These calculated values have been blurred a little, so none is exact.

We report the approximate r2SCAN+rVV10 with HSE06 band edges electron barrier for monoclinic Gd3BiO3(100) covered by cubic HfW2(100) (remark: this method failed a lab check: a barrier's change between two metals on one substrate; 4f levels left out) as about 0.8 eV.
We report the approximate HSE06 hybrid DFT binding energy (positive if they attract) (between neutral defects) for F incorporated on the O sublattice next to F incorporated on the O sublattice in rhombohedral LaAlO3 (R-3c, no. 167) as -0.13 eV.
The metastable transition level below conduction band (-3/-4) obtained with approximate HSE06 hybrid DFT for C incorporated on the O sublattice next to C incorporated on the O sublattice in quartz (SiO2) (P3221, no. 154) (remark: C_O–C_O(-4) may not be converged) is about 0.73 eV.
Approximate r2SCAN meta-GGA puts the transition level above valence band (+1/0) for C incorporated on the O sublattice next to Y incorporated on the Al sublattice in alpha-Al2O3 at 2.28 eV.
For the interface of In0.875Ga0.125As with GaAs0.625Sb0.375, coherently strained to (001)-oriented InP, the approximate HSE06 + spin-orbit coupling electron barrier from the first layer into the second is about 0.6 eV.
